Machine-learning estimates for known or invented materials (not calculations):

ML-HSE run on melt-quenched amorphous Si-Al-Ta-O (cation ratio Si:Al:Ta = 47:31:22) (remark: a learned potential made the glass) finished: estimated E_gap (incl. tail states) = 5.0 eV
ML-HSE run on amorphous Si46La40Al14 oxide (remark: a learned potential made the glass) finished: estimated E_gap (incl. tail states) = 5.7 eV
ML-HSE run on melt-quenched amorphous Si16.8Sc11.6Ta6.7Sr2.2O48.3N14.4 (remark: a learned potential made the glass) finished: estimated E_gap (incl. tail states) = 4.1 eV
ML-HSE run on melt-quenched amorphous germanium-antimony-selenium (52 at.% Ge, 16 at.% Sb and 32 at.% Se) (remark: a learned potential made the glass) finished: estimated band gap excluding tail states = 1.5 eV
ML-r²SCAN run on amorphous Si82Sc18 oxynitride with 20% N (remark: a learned potential made the glass) finished: estimated E_gap (incl. tail states) = 3.4 eV
ML-HSE run on melt-quenched amorphous Si-Sc-Mg-Ti-O (cation ratio Si:Sc:Mg:Ti = 47:34:13:6) (remark: a learned potential made the glass) finished: estimated E_gap (incl. tail states) = 4.9 eV
ML-r²SCAN run on melt-quenched amorphous Al-Sc-Si-Ti-O (cation ratio Al:Sc:Si:Ti = 46:34:13:7) (remark: a learned potential made the glass) finished: estimated E_gap (incl. tail states) = 3.5 eV
ML-HSE run on melt-quenched amorphous gallium-arsenic-antimony-selenium (4 at.% Ga, 6 at.% As, 11 at.% Sb and 79 at.% Se) (remark: a learned potential made the glass) finished: estimated band gap excluding tail states = 1.7 eV
ML-r2SCAN+D3 run on melt-quenched amorphous germanium-silicon-antimony-tellurium (10 at.% Ge, 7 at.% Si, 22 at.% Sb and 61 at.% Te) (remark: a learned potential made the glass) finished: estimated band gap excluding tail states = 1.0 eV
ML-r2SCAN+D3 run on melt-quenched amorphous aluminum-tellurium-selenium (3 at.% Al, 30 at.% Te and 67 at.% Se) (remark: a learned potential made the glass) finished: estimated band gap excluding tail states = 1.1 eV
ML-r2SCAN+D3 run on melt-quenched amorphous arsenic-antimony-sulfur (5 at.% As, 32 at.% Sb and 63 at.% S) (remark: a learned potential made the glass) finished: estimated band gap excluding tail states = 1.7 eV
ML-HSE run on melt-quenched amorphous Sr14.6Si13.8Ti13.3O37.3N21 (remark: a learned potential made the glass) finished: estimated E_gap (incl. tail states) = 3.4 eV